Rough figures, taken from calculations and perturbed at random.

The approximate r2SCAN meta-GGA prediction for the interfacial segregation energy relative to bulk InP of Mn incorporated on Al or In sites at the In0.5Al0.5As/InP(001) heterojunction interface (areal density 1.43 × 10¹⁴ cm⁻²) is 0.0 eV.
With approximate HSE06 hybrid DFT, the ΔE_m ([0 0 1] direction) for V(O)-mediated N(O) diffusion in HfO2 (Pca21, no. 29, polar orthorhombic, 1+ charge state) is about 1.7 eV.
The approximate HSE06 hybrid DFT data give the E(impurity at interface) − E(impurity in bulk Si) for Cl (interstitial) at the boundary between the Si0.5Ge0.5 layer and the underlying Si(001) (areal density 1.69 × 10¹⁴ cm⁻²) (remark: the alloy is an ordered stand-in) as about -0.06 eV.
The CBM of the film relative to the substrate that approximate r2SCAN+rVV10 with HSE06 band edges assigns to an Al4CO4 (010)/monoclinic Al2O3 (100) junction is -1.73 eV.
For a pair made of zirconium replacing yttrium and germanium replacing yttrium (Zr(Y)–Ge(Y)) in cubic Y2O3, the charge-state transition level (2+/0) referenced to the VBM at the approximate r2SCAN meta-GGA level of theory is 2.8 eV.
In this work, the highest saddle-point energy for solute jumps for V(As)-mediated S(As) diffusion in ordered In0.5Ga0.5As (P-4m2, no. 115, ordered zinc-blende, 2+ charge state) (remark: The search reached its limit of time before it had tried every likely hop, so a lower path is likelier than usual; The guest and the vacancy have formal charges of one sign, so they may repel, and be kept together only by the definition) at the approximate HSE06 hybrid DFT level is 1.96 eV.
What does approximate dielectric-dependent hybrid with spin–orbit coupling give for the CBM of the second layer relative to the first layer of LaScO3/KNb0.5Sb0.5O3 on BiAl0.25Sc0.75O3(001) (remark: this method failed a lab check: barrier for electrons)? about -2.21 eV.
The VBM of the film relative to the substrate that approximate r2SCAN+rVV10 with HSE06 band edges assigns to a LaYO3 (110)/AlP (110) junction is -0.49 eV.
Entry for Ga in place of Ge or Si at the interface of Ge on Si(111) (1.95×10¹⁴ per cm²): approximate HSE06 hybrid DFT E(impurity at interface) − E(impurity in bulk Ge) = 0.12 eV.
Going by approximate r2SCAN meta-GGA, the solute-vacancy binding energy (positive when binding is favorable) for V(Ta)-mediated Cu(Ta) diffusion in Ta (Im-3m, no. 229, bcc) should be 0.30 eV.
